Properties predicted by machine learning for materials that may not exist (not calculations).

crystal	space group	method	result
GdMn2PoBiO9(31-1) surface	C2/c	ML-r2SCAN meta-GGA	surface energy 0.84 J/m^2
ZrOs on Ga2AsP(001)	-	ML-r2SCAN meta-GGA	energy per unit interface area 0.59 J/m^2